A fitted model's guesses for real and hypothetical materials.

crystal & symmetry & method & CBM effective mass [m₀] \\
\hline
Li5Nb4SbF30 & P3 & ML-r²SCAN+rVV10 & 31 \\
PtSnO$_{4}$ & P2$_{1}$/c, #14 & ML-DFT (r2SCAN) & 0.64 \\
HgAl2F6 & Fd-3m & ML-r²SCAN+rVV10 & 1.07 \\
Tl5Nb2S4Cl9 & Immm & ML-r²SCAN+rVV10 & 3.2 \\
Cs$_{3}$TiCl$_{7}$ & P4/mbm, #127 & ML-r²SCAN+rVV10 & 7.7 \\
KTlCrCl$_{6}$ & C2, #5 & ML-r²SCAN+U+rVV10 & 7.0 \\
Zn4CoO6 & R-3c & ML-r²SCAN+U & 4.1 \\
Sr$_{2}$LaTaO$_{6}$ & P1, #1 & ML-DFT (r2SCAN) & 1.37 \\
Tb(NO$_{3}$)$_{3}$ & P2$_{1}$/c, #14 & ML-r²SCAN+rVV10, without spin-orbit coupling, over all directions & 3.8 \\
FeSi$_{2}$Mo$_{2}$Se$_{6}$S$_{4}$ & P1, #1 & ML-DFT (r2SCAN) & 3.9 \\
Tl$_{2}$NaBrCl$_{2}$ & Cmc2$_{1}$, #36 & ML-r²SCAN+rVV10 & 0.70 \\
Cr$_{2}$GeMoO$_{8}$ & I$\bar{4}$, #82 & ML-DFT (r2SCAN) & 2.56 \\